Compound, Space group, Case, Theory, Remark, Result
bilayer GeS, -, -, ML-r²SCAN+rVV10, this method failed a lab check, work of separation 0.46 J/m²
V2Cu2O7, C2, -, ML-r²SCAN+U, without LO-TO splitting, highest zone-center phonon frequency 965 cm⁻¹
junction between β-(AlxIn1−x)2O3 (x = 0.75) and β-Al1.25In0.25Ga0.5O3 on a (−201) β-Al0.5Ga1.5O3 substrate, -, -, an ML model of a dielectric-dependent hybrid+SOC, this method failed a lab check, electron barrier from the first layer into the second -0.2 eV
single-layer Bi2Te3/NiAl(110) interface, -, -, ML-r²SCAN+rVV10 with HSE06 band edges, this method failed a lab check, electron barrier -0.7 eV
Sr3LaIn8Th4O24, R32, (11-20) surface, ML-r²SCAN+U, -, surface energy 1.0 J/m²
Bi4Ag5PO16, P-43n, "Ag vacancy hopping, ion charge: 1, path: the easiest", ML-HSE06 on a learned potential's paths, -, migration barrier 0.9 eV
V2Gd4S11, Cm, -, ML-r2SCAN meta-GGA, -, shear modulus 24 GPa
film of W(110) on Sn-terminated SrSnO3(010), -, -, ML-r²SCAN+rVV10, this method failed a lab check, work of separation 3.1 J/m²
Ni4As3NO14, C2/m, -, ML-r²SCAN+U, -, mean electron effective mass 9 electron masses
ScAgSb2O7, P2_1/c, -, ML-HSE06 hybrid DFT, -, formation energy -1.7 eV per atom
monolayer PtSe2 on NbS2, -, -, ML-r²SCAN+rVV10 with HSE06 band edges, this method failed a lab check, electron barrier 1.6 eV
Sr3Ba6RbAsI16, P4_2/mmc, temperature: 300, ML-r²SCAN+rVV10, -, mean lattice thermal conductivity with one isotope of each element at 300 K by the Boltzmann equation in r2SCAN 0.4 W/(m K)
K3BiO3, P213, -, ML-r2SCAN meta-GGA, -, hole mass 21 m_e
Ga2MgTe4, I-4, -, ML-r²SCAN+rVV10, -, predicted band gap 1.7 eV
film of Cu(001) on MoB2(10−14), -, -, ML-r²SCAN+rVV10, this method failed a lab check, work of separation 3.3 J/m²
Ni5SrP2, P4/mmm, (001)-oriented surface, ML-r2SCAN meta-GGA, -, surface energy 0.9 J/m²